1. Si₀.₀₃₁₂₅Ge₀.₉₆₈₇₅/Si₀.₆₈₇₅Ge₀.₃₁₂₅ heterojunction, strained to In₀.₃₁₂₅Al₀.₂₅Ga₀.₄₃₇₅As (110): ML-HSE06 + SOC (remark: this method failed a lab check) VBO (Si₀.₀₃₁₂₅Ge₀.₉₆₈₇₅ relative to Si₀.₆₈₇₅Ge₀.₃₁₂₅) 0.4 eV
2. Ge₀.₉₆₈₇₅Sn₀.₀₃₁₂₅/Si₀.₁₈₇₅Ge₀.₈₁₂₅ heterojunction, strained to Si (110): ML-HSE06 + SOC (remark: this method failed a lab check) VBO (Ge₀.₉₆₈₇₅Sn₀.₀₃₁₂₅ relative to Si₀.₁₈₇₅Ge₀.₈₁₂₅) 0.3 eV
3. In₀.₁₈₇₅Al₀.₇₅Ga₀.₀₆₂₅As/In₀.₁₈₇₅Al₀.₈₁₂₅P heterojunction, strained to Ge (110): ML-HSE06 + SOC (remark: this method failed a lab check) VBO (In₀.₁₈₇₅Al₀.₇₅Ga₀.₀₆₂₅As relative to In₀.₁₈₇₅Al₀.₈₁₂₅P) 0.6 eV
4. In₀.₂₅Ga₀.₇₅As₀.₂₅Sb₀.₇₅/In₀.₆₈₇₅Al₀.₃₁₂₅P heterojunction, strained to In₀.₂₅Ga₀.₇₅As (001): ML-HSE06 + SOC (remark: this method failed a lab check) VBO (In₀.₂₅Ga₀.₇₅As₀.₂₅Sb₀.₇₅ relative to In₀.₆₈₇₅Al₀.₃₁₂₅P) 1.5 eV
5. Si₀.₃₄₃₇₅Ge₀.₆₅₆₂₅/Si₀.₉₆₈₇₅Ge₀.₀₃₁₂₅ heterojunction, strained to Si₀.₂₅Ge₀.₇₅ (001): ML-HSE06 + SOC (remark: this method failed a lab check) VBO (Si₀.₃₄₃₇₅Ge₀.₆₅₆₂₅ relative to Si₀.₉₆₈₇₅Ge₀.₀₃₁₂₅) 0.3 eV
6. In₀.₆₈₇₅Ga₀.₃₁₂₅As₀.₇₅P₀.₂₅/In₀.₆₈₇₅Ga₀.₃₁₂₅As₀.₆₈₇₅P₀.₃₁₂₅ heterojunction, strained to GaSb (110): ML-HSE06 + SOC (remark: this method failed a lab check) VBO (In₀.₆₈₇₅Ga₀.₃₁₂₅As₀.₇₅P₀.₂₅ relative to In₀.₆₈₇₅Ga₀.₃₁₂₅As₀.₆₈₇₅P₀.₃₁₂₅) 0.0 eV
7. In0.5625Ga0.4375As0.875P0.125/In0.3125Ga0.6875As0.5P0.5 on Ge(110): ML-HSE06 + SOC (remark: this method failed a lab check) VBO (In₀.₅₆₂₅Ga₀.₄₃₇₅As₀.₈₇₅P₀.₁₂₅ relative to In₀.₃₁₂₅Ga₀.₆₈₇₅As₀.₅P₀.₅) 0.4 eV
8. Cd₀.₀₆₂₅Mg₀.₉₃₇₅S₀.₁₂₅Te₀.₈₇₅/InSb heterojunction, strained to CdS₀.₂₅Te₀.₇₅ (001): ML-HSE06 + SOC (remark: this method failed a lab check) VBO (Cd₀.₀₆₂₅Mg₀.₉₃₇₅S₀.₁₂₅Te₀.₈₇₅ relative to InSb) -1.5 eV
9. Ge/Si0.5625Ge0.4375 on InP(001): ML-HSE06 + SOC (remark: this method failed a lab check) VBO (Ge relative to Si₀.₅₆₂₅Ge₀.₄₃₇₅) 0.3 eV
10. Zn0.25Cd0.75Se/Hg0.5625Zn0.4375Se on InP(001): ML-HSE06 + SOC (remark: this method failed a lab check) VBO (Zn₀.₂₅Cd₀.₇₅Se relative to Hg₀.₅₆₂₅Zn₀.₄₃₇₅Se) -0.3 eV
11. MgS₀.₅₆₂₅Te₀.₄₃₇₅/In₀.₆₈₇₅Al₀.₃₁₂₅P₀.₅Sb₀.₅ heterojunction, strained to InP (001): ML-HSE06 + SOC (remark: this method failed a lab check) VBO (MgS₀.₅₆₂₅Te₀.₄₃₇₅ relative to In₀.₆₈₇₅Al₀.₃₁₂₅P₀.₅Sb₀.₅) -1.2 eV
12. In₀.₅Ga₀.₅As₀.₅Sb₀.₅/InAs heterojunction, strained to InP (001): ML-HSE06 + SOC (remark: this method failed a lab check) VBO (In₀.₅Ga₀.₅As₀.₅Sb₀.₅ relative to InAs) 0.4 eV